At the ML-hybrid DFT (HSE06) level, CdNiGe2O6 (R3) shows a predicted band gap of 3.54 eV.
At the ML-hybrid DFT (HSE06) level, V8Zr6Ca2C3O23 (No. 186) shows a predicted band gap of 1.66 eV.
According to ML-hybrid DFT (HSE06), Li3YAs2O8 (No. 164) has a predicted band gap of 5.88 eV.
According to ML-hybrid DFT (HSE06), CsRbC2 (P213) has a predicted band gap of 4.81 eV.
According to ML-hybrid DFT (HSE06), NaAcFeH6 (P3m1) has a predicted band gap of 3.06 eV.
At the ML-DD-r2SCANH with spin-orbit coupling level, the manganese tin oxide MnSn15O32 (No. 69) shows a predicted band gap of 3.84 eV.
According to ML-DD-RSH-CAM with spin-orbit coupling, RbLaGeC4N8 (No. 194) has a predicted band gap of 5.82 eV.
At the ML-DD-r2SCANH with spin-orbit coupling level, Hg2Ga2Se5 (C2) shows a predicted band gap of 1.52 eV.
At the ML-hybrid DFT (HSE06) level, FrPaS3 (Pm-3m) shows a predicted band gap of 2.09 eV.
According to ML-hybrid DFT (HSE06), the rubidium potassium aluminum hydride RbKAl2H8 (No. 148) has a predicted band gap of 6.32 eV.
At the ML-hybrid DFT (HSE06) level, NpOCl2 (Immm) shows a predicted band gap of 2.92 eV.
According to ML-hybrid DFT (HSE06), Sr8HfMg16Ge7O40 (P21/c) has a predicted band gap of 5.27 eV.
According to ML-hybrid DFT (HSE06), YAu6Tl (C2/m) has a predicted band gap of 0.00 eV.
According to ML-hybrid DFT (HSE06), Mo2SiO7 (P2) has a predicted band gap of 1.05 eV.
At the ML-GW (G0W0 from r2SCAN) level, Cu8P4Se9 (No. 5) shows a predicted band gap of 0.84 eV.
According to ML-hybrid DFT (HSE06), the lithium americium tantalum oxide LiAmTa12O4 (No. 139) has a predicted band gap of 0.00 eV.